ML estimates.

When a crystalline Ti₃Nb gate electrode on a-Al₂O₃, with 4.5 interfacial O atoms per nm² is calculated with ML-r2SCAN (remark: a learned potential made the glass), the work of separation with slabs frozen at the interface geometry is 2.89 J m-2.
When Sr3Sn2S5 (P1) is calculated with ML-r2SCAN+rVV10, the E_form is -1.67 eV per atom.
We ran ML-r2SCAN+rVV10 on SrZrN₂(10-14) [R-3m]/SiO₂(110) [I-42d], coincidence cell 2 (remark: this method failed a lab check) and found that its interfacial work of separation is 2.03 J m-2.
We ran ML-DD-r2SCANH with spin-orbit coupling on cubic ordered Mg₀.₂₅Cd₀.₇₅Se (P-43m) and found that its estimated electronic band gap is 2.42 eV.
When tetragonal K₄SiS₄ (P4₂/nmc) is calculated with ML-r2SCAN+rVV10, the bulk modulus is 24.8 GPa.
When Sc4AsP3 (Cmmm) is calculated with ML-r2SCAN, the plasma frequency is 2.50 eV.
When Zr₅Si₃(10-10) [P6₃/mcm]/IrO₂(110) [P4₂/mnm] is calculated with ML-r2SCAN+rVV10 (remark: this method failed a lab check), the interfacial work of separation is 5.64 J m-2.
When vacancy-ordered double perovskite rubidium hexabromotitanate(IV) is calculated with ML-HSE06, the estimated electronic band gap is 2.61 eV.
We ran ML-r2SCAN+rVV10 on K3BeBr5 (I4/mcm) and found that its hole eff. mass is 2.62 m0.
We ran ML-r2SCAN on In2WN4 (Cmcm) and found that its estimated electronic band gap is 1.40 eV.
When a-Ge₀.₄₅Se₀.₂₉As₀.₂₆ is calculated with ML-r2SCAN+rVV10 (remark: a learned potential made the glass), the E-modulus is 39.6 GPa.
We ran ML-HSE06+SOC on the GaN–In₀.₁₈₇₅Al₀.₄₃₇₅Ga₀.₃₇₅N heterointerface, coherently strained to (0001)-oriented ZnO (remark: this method failed a lab check) and found that its ΔE_v (first layer relative to the second layer) is 0.14 eV.